# Predictions of a model fitted to DFT for materials that may not exist

Pb2BaO2I2 [Pm, No. 6] was studied in ML-r2SCAN+rVV10, where its E_form (SOC) equals -1.6 eV per atom.
Ra2Cu(VO4)2 [C2/m, No. 12] was studied in ML-r²SCAN, where its E_form (SOC) equals -2.6 eV per atom.
Within ML-r²SCAN, Ni2VGa [Fm-3m] is found to have an E_form (SOC) of -0.3 eV per atom.
calcium vanadium oxide (Ca3V2O8) [R-3c, No. 167] was studied in ML-r²SCAN, where its E_form (SOC) equals -3.1 eV per atom.